Machine-learning estimates, not calculations

| Compound | System | Theory | Remark | Result |
|---|---|---|---|---|
| silicon | vacancy-mediated Li_Si (V_Si partner) carrying total charge -2 | estimated HSE06 | - | migration enthalpy 1.83 eV |
| 4H-SiC | first-neighbour pair formed by the Sr-on-Si substitution and the B-on-Si substitution | ML-predicted HSE06 | shallow levels aren't counted | transition level above valence band (-2/-3) 2.44 eV |